Estimates from a network trained on simulations (not first-principles results)

We ran ML-HSE06 with spin–orbit coupling on the Al$_{0.3125}$Ga$_{0.6875}$N/In$_{0.0625}$Al$_{0.75}$Ga$_{0.1875}$N interface on ZnO(10$\bar{1}$0) (remark: this method failed a lab check) and found that its conduction band offset ΔE$_{c}$ (positive if lower in Al$_{0.3125}$Ga$_{0.6875}$N) is 0.28 eV.